Estimated by a model fitted to DFT

We ran ML-predicted r2SCAN+rVV10 on Pm-3m YPt3(111) on F-43m AlAs(110) (remark: this method failed a lab check: work of separation) and found that its work per unit area to separate the interface into two free surfaces is 2 J/m^2.

We ran ML-predicted r2SCAN+rVV10 on lanthanum(001)/Si-ended A15-type trivanadium silicide (111) (remark: this method has passed no lab check, and failed one on pairs that react) and found that its reversible work per unit area to separate the interface into two free surfaces is 2.8 J/m^2.

When Fd-3m LaRu2(100)/P-3m1 Ni2In3(0001) is calculated with ML-predicted r2SCAN+rVV10, the work per unit area to separate the interface into two free surfaces is 2.7 J/m^2.

We ran ML-predicted r2SCAN+rVV10 on P63/mmc dihafnium sulfide (10-12)/I4/m Ti4O5(001) and found that its work per unit area to separate the interface into two free surfaces is 2.6 J/m^2.